About these data: all values are estimated by a machine-learned model of the named method and are neither calculated nor measured. Some random noise has been added.

The estimated hybrid DFT (HSE06) prediction for the binding energy (positive if they attract) (between neutral defects) of Mn substituting for Ge paired with an interstitial vanadium atom in zinc-blende Si0.5Ge0.5 (an ordered alloy) is 2.7 eV.
The estimated DFT (r2SCAN) result for the dopant segregation energy (positive if the dopant prefers the semiconductor interior to every interface site) of substitutional C on the Si site at the junction of La5Si3 and SiGe(001) (remark: an idealized interface) is -1.1 eV.
We consider LaAlO3(10-10) coated with NiAl(110), with 2.9 atoms of N per square nanometre at the boundary (remark: not checked against measurements), for which the estimated DFT (r2SCAN) relaxed separation work (lower of the values for leaving the impurity on the film or on the substrate) is about 0.77 J m⁻².
Note that the estimated DFT (r2SCAN) dopant segregation energy (best interface site relative to the semiconductor interior, negative if the interface is preferred) for S occupying one Si site at the interface of Ca5Ge3 on Si(110) (remark: an idealized interface) is -3.39 eV.
System: one Zn atom in an interstitial position at the boundary between Si(111) and a film of Fe3Si (D03) (remark: an idealized interface); functional: estimated DFT (r2SCAN); best-site segregation energy (interface minus semiconductor interior): -3.0 eV.
The predicted E_b for neutral pair from neutral constituents (positive = bound) for interstitial Cr next to interstitial S in diamond-cubic Ge (Fd-3m), using estimated hybrid DFT (HSE06), is 1.16 eV.
Evaluating the interfacial segregation energy for the Al_i defect at an interface site in the Ta2Ni/Si(001) stack (remark: an idealized interface) with estimated DFT (r2SCAN) gives -1.6 eV.
Entry for the N_Si substitutional defect at the interface of Ti2In5 on Si(111) (remark: an idealized interface): estimated DFT (r2SCAN) interface segregation energy = about -3.1 eV.
If you need the binding energy (positive if they attract) (between neutral defects) for the (Naᵢ–Mo_Ge) defect complex in α-quartz germanium oxide (P3₁21), estimated hybrid DFT (HSE06) gives about 3.6 eV.
Based on estimated hybrid DFT (HSE06), the binding energy (positive if they attract) (between neutral defects) for Ba incorporated on the Ge sublattice next to the F interstitial in zinc-blende SiGe (chemically ordered alloy) is estimated at 1.90 eV.
The table lists the estimated DFT (r2SCAN) segregation energy per dopant atom for an interface between a-Ga0.7La0.3O1.5 and Si(001) containing the Al_i defect (remark: an idealized interface; a learned potential made the glass) as about -3.2 eV.
Entry for interstitial Co at the buried interface of In (body-centred tetragonal)-covered Ge(110) (remark: an idealized interface): estimated DFT (r2SCAN) energy of segregation (dopant at the optimal interface site minus dopant in the semiconductor) = -2.6 eV.
The estimated r²SCAN+rVV10 value of the relaxed adhesion energy (work per area to split the interface, minimized over which surface keeps the impurity) for Cu(001) on B-terminated TaB2(0001) with 9.1e14 atoms/cm² of O trapped beneath the film (remark: this method has passed no lab check, and failed one on pairs that react) is 1.5 J m⁻².
The estimated DFT (r2SCAN) data give the interface segregation energy (lowest-energy interface site minus semiconductor bulk site) for the Fe interstitial at an interface site in the VN/Si(001) stack (remark: an idealized interface) as about -1.3 eV.
The estimated hybrid DFT (HSE06) prediction for the trapping energy (energy released when the neutral cluster binds one more neutral interstitial) of interstitial vanadium held at a vacancy with three Sn on neighbouring lattice sites in diamond cubic Si (Fd-3m) is 1.7 eV.
For reference, the estimated r²SCAN+rVV10 relaxed film-substrate work of separation for the Sb(0001)/TaN-terminated Ta2N(-12-11) boundary decorated with 1.3e15 atoms/cm² of H (remark: this method has passed no lab check, and failed one on pairs that react) is 0.62 J m⁻².
